| Formula | Space group | Case | Method | Remark | Result |
|---|---|---|---|---|---|
| Mg4TeSe2O | I-42m | In on Mg's site | ML-HSE06 | further charges may be stable | charge-state transition level (1+/0) referenced to the VBM 2.43 eV |
| R-3m NiBr₂(0001)/P4mm BaTiO₃(100) heterojunction | - | - | ML-r²SCAN+rVV10 with HSE06 band edges | - | ΔEv (NiBr₂ relative to BaTiO₃) -0.32 eV |